Machine-learning estimates, not calculations

Q: What does ML-r2SCAN+rVV10 give for LaCuO3(01-12) [R-3c] on top of Cu2ZnSiTe4(001) [I-42m] (remark: this method failed a lab check: work of separation)?
A: The work of separation is 1.12 J m⁻².